Estimates for ideal, clean interfaces

With ML-r²SCAN+rVV10, we obtain for Fm-3m Pb(111) on P6/mmm CoSn(0001) a work of separation (WoS) of 2.04 J/m2.
With ML-r²SCAN+rVV10, we obtain for a Ta2GaC (0001)/potassium bismuthide (10-10) stack (remark: this method failed a lab check: work of separation) a work of separation (WoS) of 1.16 J/m2.
Calculations on P63mc CdSe(11-20) on Pnma YAlO3(001) with ML-r²SCAN+rVV10 yield a work of separation (WoS) of 0.5 J/m2.
With ML-r²SCAN+rVV10, we obtain for a SrTl (100)/iridium oxide (110) stack a work of separation (WoS) of 3.41 J/m2.
With ML-r²SCAN+rVV10, we obtain for R-3 MnTiO3(01-12) on R-3m CdCN2(01-12) a work of separation (WoS) of 1.03 J/m2.
With ML-r²SCAN+rVV10, we obtain for a V3B2 (201)/cesium chloride (110) stack (remark: this method failed a lab check: work of separation) a work of separation (WoS) of 0.68 J/m2.
Calculations on a Hf3Si2 (110)/copper indium diselenide (110) stack with ML-r²SCAN+rVV10 (remark: this method failed a lab check: work of separation) yield a work of separation (WoS) of 2.84 J/m2.
With ML-r²SCAN+rVV10, we obtain for a tantalum hemicarbide (0001)/β-W (111) stack a work of separation (WoS) of 5.67 J/m2.